Calculated results with some random noise added

formula, symmetry, system, method, remark, result
beta-Ga₂O₃, -, Sn(Ga)-Mg(Ga), approximate HSE, -, binding energy (positive if they attract) (Mg_Ga(-1) + Sn_Ga(+1) → Mg_Ga–Sn_Ga(0)) 0.36 eV
Sc₂O₃, "Ia3̄, #206", "Tiᵢ migration, bixbyite, net charge +4", approximate r²SCAN, "r2SCAN's barrier changed by -0.44 eV from the smaller supercell to the larger, so it may not be converged in the cell's size; In r2SCAN a form with the displaced host atom further from the guest, or the host further rearranged, lies up to 0.1 eV below the lowest compact form", migration barrier (in all three dimensions) 1.64 eV
GaSb, "F4̄3m, #216", "Crᵢ migration, zinc-blende, singly positive, unpaired electrons: 5", approximate r²SCAN, -, migration barrier (in all three dimensions) 0.91 eV
α-quartz SiO2, P3221, P on Si's site next to interstitial H, approximate HSE, P_Si–H_i(+2) is lower with its parts further apart, binding energy (positive if they attract) (P_Si(+1) + H_i(+1) → P_Si–H_i(+2)) -2.04 eV
tetragonal rutile SnO₂, -, Mg(Sn), approximate HSE, -, transition level above valence band (0/-1) 0.67 eV
zinc-blende GaP, F-43m, O on P's site next to O on P's site, approximate HSE, the host may rearrange around O_P–O_P(0), transition level above valence band (0/-2) 2.1 eV
zinc-blende GaAs, F-43m, Si on As's site next to Zn on Ga's site, approximate HSE, -, transition level above valence band (-1/-2) -0.16 eV
4H-SiC, P63mc, Cl on C's site next to P on C's site, approximate HSE, -, binding energy (positive if they attract) (Cl_C(+1) + P_C(+1) → Cl_C–P_C(+2)) -0.43 eV
monoclinic HfO₂, -, Oᵢ-W(Hf), approximate HSE, -, transition level above valence band (0/-1) 3.65 eV
Si-I, -, Cᵢ-Pt(Si), approximate HSE, Pt_Si–C_i can rearrange into a lower defect, binding energy (positive if they attract) (Pt_Si(-1) + C_i(0) → Pt_Si–C_i(-1)) 1.95 eV
α-Al₂O₃, -, Y(Al)-Y(Al), approximate HSE, -, binding energy (positive if they attract) (Y_Al(0) + Y_Al(0) + e⁻ → Y_Al–Y_Al(-1)) 0.18 eV
cubic diamond (C), -, Sn(C)-As(C), approximate HSE, As_C–Sn_C(+1) may not be converged; As_C–Sn_C(0) may not be converged, transition level above valence band (+1/0) 4.7 eV
2H-AlN, -, S(N)-C(N), approximate HSE, -, binding energy (positive if they attract) (C_N(0) + S_N(+1) → C_N–S_N(+1)) 0.3 eV
rhombohedral LaAlO₃, -, Sr(La)-F(O), approximate HSE, -, binding energy (positive if they attract) (Fermi level at the valence band's top) 0.23 eV
HfZrO₄, "Pc, #7", "Y(Zr)-Y(Zr), alloy in an ordered configuration", approximate HSE, the host may rearrange around Y_Zr–Y_Zr(+1); the host may rearrange around Y_Zr(+1), binding energy (positive if they attract) (Y_Zr(0) + Y_Zr(+1) → Y_Zr–Y_Zr(+1)) 0.82 eV
InGaZnO4, P2/m, "Al on Ga's site next to interstitial O, an ordered alloy", approximate HSE, -, binding energy (positive if they attract) (Al_Ga(0) + O_i(+1) + h⁺ → Al_Ga–O_i(+2)) 0.51 eV